# A fitted model's guesses for real and hypothetical materials (not first-principles results)

formula & space group & functional & remark & result \\
\hline
Sr0.5Pb0.5Hf0.5Ti0.5O3/AgTaxSb1−xO3 (x = 0.25) heterojunction, strained to CaSnO3 (001) & - & an ML model of a dielectric-dependent hybrid + SOC & this method failed a lab check & valence band offset Ev(first layer) − Ev(second layer) 0.58 eV \\
amorphous (Al2O3)0.372(TiO2)0.54(Sc2O3)0.088 & - & ML-r2SCAN & a learned potential made the glass & static dielectric constant 16.2 \\
amorphous (SiO2)0.72(TiO2)0.28 & - & ML-HSE06 & a learned potential made the glass & predicted Eg including tail states 4.89 eV \\
Hg2O7S2 & C2, no. 5 & ML-r2SCAN & - & high-frequency relative permittivity 3.20 \\
B4Ir10Mg3Sc3 & R3m, no. 160 & ML-r2SCAN & - & ρ(300 K) 23.2 μΩ cm \\
hexagonal MoTe2(0001) covered by monoclinic Ga2O3(100) & - & ML-r2SCAN+rVV10 & this method failed a lab check & interface separation energy 0.39 J m⁻² \\
t-HfO2(001)/BaCO3(001) & - & ML-r2SCAN+rVV10 with HSE06 band edges & - & valence band offset Ev(film) − Ev(substrate) -1.79 eV \\
1L-SnS2 in contact with As(0001) & - & ML-r2SCAN+rVV10 with HSE06 band edges & this method failed a lab check & electron injection barrier 0.20 eV \\